Values estimated by a neural network.

* CsTcCl8 (#129): ML-r2SCAN hole density of states mass 6.9 m_e
* Ca7CuSn3S2O18 (#4): ML-r2SCAN hole density of states mass 6.7 m_e
* K3Al2As3 (#11): ML-r2SCAN+rVV10 hole density of states mass 2.23 m_e
* CsK3Li5Pt3Cl21 (#143): ML-r2SCAN+rVV10 hole density of states mass 11.5 m_e
* Fr2PbAt2Cl2 (#139): ML-r2SCAN+rVV10 hole density of states mass 0.91 m_e
* AgAlOSe (I212121): ML-r2SCAN+rVV10 hole density of states mass 2.73 m_e
* MgH4C4O4 (C2/c): ML-r2SCAN hole density of states mass 8.9 m_e
* CsKNi(BeN)4 (#82): ML-r2SCAN hole density of states mass 5.8 m_e
* Y2CoGaO6 (#14): ML-r2SCAN+U hole density of states mass 8.9 m_e
* SrV2O3(PO4)2 (#166): ML-r2SCAN hole density of states mass 4.1 m_e
* LaRhF6 (#225): ML-r2SCAN hole density of states mass 30.3 m_e
* CsTlMnAt4 (#11): ML-r2SCAN+U+rVV10 hole density of states mass 2.67 m_e
* TlH2VO3 (#38): ML-r2SCAN hole density of states mass 2.50 m_e
* Na3Mn2SbO6 (#129): ML-r2SCAN+U hole density of states mass 8.3 m_e
* Tb(OH)2F (#11): ML-r2SCAN hole density of states mass 2.62 m_e
* Tm4Mo3SeBr4O16 (#12): ML-r2SCAN hole density of states mass 4.5 m_e
* B10H6Cl4GaCoSe2 (#2): ML-r2SCAN+rVV10 hole density of states mass 7.6 m_e
* BaSb2O4 (Cc): ML-r2SCAN+rVV10 hole density of states mass 5.5 m_e
* Ba2CoO4 (#62): ML-r2SCAN+U hole density of states mass 11.3 m_e
* K4Ca2SnP4 (#9): ML-r2SCAN+rVV10 hole density of states mass 3.29 m_e
* Ra3CaGe2O8 (#164): ML-r2SCAN hole density of states mass 10.5 m_e
* RuSbO4 (#12): ML-r2SCAN+U hole density of states mass 4.2 m_e
* HgN2S2 (#19): ML-r2SCAN+rVV10 hole density of states mass 5.0 m_e
* C16H30Al2Ag2Se2 (#2): ML-r2SCAN+rVV10 hole density of states mass 6.0 m_e